Estimates from a network trained on simulations.

With ML-r²SCAN, we obtain for a neutral N vacancy in GdTiN2 (space group R-3m) (N-rich) a formation energy of 3.50 eV.

Calculations on a neutral vacant carbon site (Va(C)) in Sc3ZnC4 (space group Immm) (C-rich) with ML-r²SCAN yield a formation energy of 1.21 eV.

With ML-r2SCAN+rVV10, we obtain for a neutral vacant tin site (Va(Sn)) in Ta2FeCoSnSb (space group R3m) (Sn-rich) a formation energy of 5.23 eV.

With ML-r²SCAN, we obtain for a neutral vacant magnesium site (Va(Mg)) in MgB2C2 (space group Pnma) (Mg-rich) a formation energy of 3.07 eV.

With ML-r²SCAN, we obtain for a neutral Ni vacancy in NiRh3B2 (space group Ibam) (Ni-rich) a formation energy of 1.46 eV.

Calculations on a neutral O vacancy in Ca2(PO4)Cl (space group C2/c) (O-rich) with ML-r²SCAN yield a formation energy of 5.18 eV.

With ML-r2SCAN+rVV10, we obtain for a neutral vacant chlorine site (Va(Cl)) in Rb4ICl3 (space group Cmmm) (Cl-rich) a formation energy of 4.88 eV.

Calculations on a neutral Te vacancy in Ca2HgTe3 (space group Cc) (Te-rich) with ML-r²SCAN yield a formation energy of 1.91 eV.

With ML-r²SCAN, we obtain for a neutral vacant nickel site (Va(Ni)) in Cd2Ni4SnGeTe6S2 (space group Cm) (Ni-rich) a formation energy of 0.42 eV.

With ML-r²SCAN, we obtain for a neutral vacant calcium site (Va(Ca)) in CaZr4Al8 (space group I4/mmm) (Ca-rich) a formation energy of 2.75 eV.

Calculations on a neutral vacant zirconium site (Va(Zr)) in Zr5Zn2Ni2Sb2As2 (space group I4/mcm) (Zr-rich) with ML-r²SCAN yield a formation energy of 2.44 eV.

Calculations on a neutral vacant sulfur site (Va(S)) in LiSnS (space group P213) (S-rich) with ML-r²SCAN yield a formation energy of 2.31 eV.

With ML-r²SCAN, we obtain for a neutral Ba vacancy in SrBa3Al2 (space group P6/mmm) (Ba-rich) a formation energy of 1.10 eV.

With ML-r2SCAN+rVV10, we obtain for a neutral Se vacancy in PbSe (space group Pnma) (Se-rich) a formation energy of 2.36 eV.

Calculations on a neutral Sr vacancy in Sr2Ti7 (space group R-3m) (Sr-rich) with ML-r²SCAN yield a formation energy of 1.28 eV.

Calculations on a neutral vacant magnesium site (Va(Mg)) in PrMg2O2(AsO4) (space group Cmcm) (Mg-rich) with ML-r²SCAN yield a formation energy of 9.18 eV.

With ML-r2SCAN+rVV10, we obtain for a neutral U vacancy in Na2CaUTe4 (space group P2/m) (U-rich) a formation energy of 4.96 eV.

With ML-r²SCAN, we obtain for a neutral vacant sulfur site (Va(S)) in CsAg2PSe3S (space group Ama2) (S-rich) a formation energy of 1.51 eV.

With ML-r2SCAN+rVV10, we obtain for a neutral vacant tellurium site (Va(Te)) in TiTe2 (space group P-3m1) (Te-rich) a formation energy of 1.95 eV.

Calculations on a neutral vacant oxygen site (Va(O)) in SbO2 (space group C2/m) (O-rich) with ML-r2SCAN+rVV10 yield a formation energy of 2.72 eV.

Calculations on a neutral vacant boron site (Va(B)) in Ti2Ta2NbB6 (space group Cmmm) (B-rich) with ML-r²SCAN yield a formation energy of 2.68 eV.

Calculations on a neutral Cl vacancy in TlInCl2 (space group P21212) (Cl-rich) with ML-r2SCAN+rVV10 yield a formation energy of 3.29 eV.

With ML-r²SCAN, we obtain for a neutral vacant platinum site (Va(Pt)) in CaRh3Pt2 (space group P6/mmm) (Pt-rich) a formation energy of 1.62 eV.

Calculations on a neutral Mg vacancy in Ba2Ag5Mg5 (space group Pmmm) (Mg-rich) with ML-r²SCAN yield a formation energy of 0.90 eV.

Calculations on a neutral vacant selenium site (Va(Se)) in MgCd2Se3 (space group Imm2) (Se-rich) with ML-r2SCAN+rVV10 yield a formation energy of 3.20 eV.

With ML-r²SCAN, we obtain for a neutral N vacancy in Mg24Sc8Si3N (space group P-3m1) (N-rich) a formation energy of 3.79 eV.

With ML-r²SCAN, we obtain for a neutral vacant cobalt site (Va(Co)) in Co2Rh2Ga3Al (space group Pn-3m) (Co-rich) a formation energy of 0.17 eV.

Calculations on a neutral vacant oxygen site (Va(O)) in MgCo3MnO8 (space group C2) (O-rich) with ML-r2SCAN+rVV10 yield a formation energy of 2.75 eV.

Calculations on a neutral vacant tellurium site (Va(Te)) in Cs2In6Te12Mo9Pt6 (space group P-1) (Te-rich) with ML-r²SCAN yield a formation energy of 2.53 eV.

With ML-r²SCAN, we obtain for a neutral vacant hafnium site (Va(Hf)) in HfRhSi (space group Pnma) (Hf-rich) a formation energy of 3.71 eV.

Calculations on a neutral vacant scandium site (Va(Sc)) in SrScAlO4 (space group Imma) (Sc-rich) with ML-r2SCAN+U yield a formation energy of 13.00 eV.

With ML-r²SCAN, we obtain for a neutral vacant iron site (Va(Fe)) in ScNb4Fe4 (space group C2/m) (Fe-rich) a formation energy of 1.78 eV.